Rough figures, taken from calculations and perturbed at random

{"compound": "4H-SiC", "system": "N_C-V_C complex", "method": "approximate HSE06", "charge-neutral pair binding energy [eV]": 1.41}
{"compound": "monoclinic ZrO2", "system": "interstitial O paired with interstitial O", "method": "approximate HSE06", "remark": "O_i–O_i(0) is lower with its parts further apart", "transition level below conduction band (0/-2) [eV]": 2.98}
{"compound": "Al2O3", "space_group": "R-3c", "system": "interstitially diffusing Ta with charge +5, corundum", "method": "approximate r2SCAN", "remark": "1 of the search's elastic bands or relaxations gave no result, which could hide a lower path; In r2SCAN a form with the displaced host atom further from the guest, or the host further rearranged, lies up to 0.3 eV below the lowest compact form", "migration enthalpy (along [0 0 1]) [eV]": 5.32}
{"compound": "Si", "space_group": "Fd-3m", "system": "interstitial H with charge +1, diamond-cubic", "method": "approximate r2SCAN", "rate-limiting migration barrier (in all three dimensions) [eV]": 0.86}
{"compound": "zinc-blende InP", "space_group": "F-43m", "system": "vacancy of In next to a vacancy of P", "method": "approximate HSE06", "remark": "v_In–v_P(+2) can rearrange into a lower defect; at or just beyond a band edge in HSE06", "transition level below conduction band (+2/+1) [eV]": 1.21}
{"compound": "HfZrO4", "space_group": "Pc", "system": "lanthanum at a hafnium site beside carbon substituting for oxygen, an ordered alloy", "method": "approximate HSE06", "reaction energy gain for C_O(0) + La_Hf(-1) → C_O–La_Hf(-1) [eV]": 0.77}
{"compound": "anatase TiO2", "space_group": "I41/amd", "system": "Mg_Ti-H_i pair", "method": "approximate HSE06", "remark": "the host may rearrange around Mg_Ti–H_i(+2); the host may rearrange around Mg_Ti(+1)", "charge-conserving binding energy for Mg_Ti(+1) + H_i(+1) → Mg_Ti–H_i(+2) [eV]": 0.22}
{"compound": "tetragonal SrTiO3", "system": "In interstitial [+3]", "method": "approximate HSE06", "migration energy (in all three dimensions) [eV]": 0.46}
{"compound": "2H-MoS2", "space_group": "P63/mmc", "system": "complex of P substituting for S and an extra, interstitial H atom", "method": "approximate HSE06", "pair binding energy at total charge 0 [eV]": 1.88}
{"compound": "zinc-blende BAs", "system": "V_As vacancy beside carbon in place of one arsenic atom", "method": "approximate HSE06", "remark": "C_As–v_As(0) can rearrange into a lower defect; v_As(0) can rearrange into a lower defect", "binding energy with pair and constituents neutral [eV]": 1.71}
{"compound": "GaSb", "space_group": "F-43m", "system": "Ta_i(+1), zinc-blende, unpaired electrons: 2", "method": "approximate r2SCAN", "remark": "The search reached its limit of time before it had tried every likely hop, so a lower path is likelier than usual", "migration enthalpy (in all three dimensions) [eV]": 1.23}
{"compound": "baddeleyite-type HfO2", "system": "Mg_Hf substitution", "method": "approximate HSE06", "ε(0/-2) above the valence band maximum [eV]": 1.34}
{"compound": "rock-salt ZrN", "system": "vacancy-mediated P_N (V_N partner)", "method": "approximate r2SCAN", "migration barrier (in all three dimensions) [eV]": 3.84}
{"compound": "zinc-blende ZnSe", "space_group": "F-43m", "system": "nearest-neighbor pair of Al in place of one Zn atom and Al replacing a Zn atom", "method": "approximate HSE06", "binding energy for E_F pinned at the valence band's top [eV]": -0.4}
{"compound": "wurtzite AlN", "space_group": "P63mc", "system": "single Mg atom replacing Al paired with substitutional Be on the Al site at nearest-neighbour distance", "method": "approximate HSE06", "transition level above valence band (-1/-2) [eV]": 1.46}
{"compound": "zinc-blende SiGe", "space_group": "F-43m", "system": "As on Si's site next to a vacancy of Si, an ordered alloy", "method": "approximate HSE06", "remark": "As_Si–v_Si(+1) can rearrange into a lower defect; As_Si–v_Si(0) can rearrange into a lower defect", "transition level above valence band (+1/0) [eV]": 0.19}
{"compound": "NiSi", "space_group": "Pnma", "system": "vacancy-mediated W diffusion, orthorhombic, on Ni's site, paired with a vacancy of Ni", "method": "approximate r2SCAN", "migration energy (along [0 1 0]) [eV]": 2.21}
{"compound": "wurtzite GaN", "system": "Zn_Ga substitution paired with an extra, interstitial H atom", "method": "approximate HSE06", "equilibrium binding energy at the conduction band's bottom [eV]": 0.71}
{"compound": "InGaZnO4", "space_group": "P2/m", "system": "In vacancy paired with the Al_Zn substitutional defect at nearest-neighbour distance, an ordered alloy", "method": "approximate HSE06", "remark": "Al_Zn–v_In(+1) can rearrange into a lower defect; the host may rearrange around Al_Zn–v_In(+1); Al_Zn–v_In can rearrange into a lower defect", "energy of the +1/-1 transition above the valence band top [eV]": 0.42}
{"compound": "GeO2", "space_group": "P3121", "system": "Be interstitial carrying total charge +2, α-quartz", "method": "approximate r2SCAN", "activation energy for migration (along [0 0 1]) [eV]": 0.78}
{"compound": "monoclinic Ga2O3", "system": "H_i interstitial next to an O interstitial", "method": "approximate HSE06", "binding energy for H_i(+1) + O_i(0) → H_i–O_i(+1) [eV]": 0.52}
{"compound": "CdTe", "space_group": "F-43m", "system": "As_Te–V_Te pair in charge state +1, zinc-blende", "method": "approximate HSE06", "hopping barrier for long-range diffusion (in all three dimensions) [eV]": 1.84}
{"compound": "SiO2", "system": "Fe on interstitial sites, q = +1, α-quartz, unpaired electrons: 3", "method": "approximate HSE06", "rate-limiting migration barrier (along [0 0 1]) [eV]": 0.76}
{"compound": "C", "space_group": "Fd-3m", "system": "nearest-neighbor pair of substitutional Mg on the C sublattice and Al in place of one C atom", "method": "approximate HSE06", "energy gain upon Al_C(0) + Mg_C(+1) → Al_C–Mg_C(+1) [eV]": 4.19}